Rough figures, taken from calculations and perturbed at random

Task: estimate the approximate r²SCAN result for diffusion of gallium-site zirconium via gallium vacancies in gallium oxide (C2/m, #12) (β-phase, q=-2) (remark: r2SCAN's barrier changed by -0.36 eV from the smaller supercell to the larger, so it may not be converged in the cell's size).
Answer: migration barrier (along [0 1 0]) 2.18 eV

Task: estimate the approximate HSE result for the (H$_{i}$ + N$_{O}$) complex in disilicon dinitride oxide (Cmc2$_1$, #36).
Answer: binding energy (positive if they attract) (N_O(0) + H_i(+1) → N_O–H_i(+1)) 0.82 eV

Task: estimate the approximate HSE result for La on Hf's site next to Sc on Hf's site in monoclinic HfO2 (P21/c) (remark: the host may rearrange around La_Hf–Sc_Hf(0)).
Answer: binding energy (positive if they attract) (La_Hf(0) + Sc_Hf(0) → La_Hf–Sc_Hf(0)) 1.05 eV

Q: What does approximate HSE give for the (F$_{i}$ + B$_{C}$) complex in 4H-silicon carbide?
A: The binding energy (positive if they attract) (B_C(+1) + F_i(+1) → B_C–F_i(+2)) is 2.07 eV.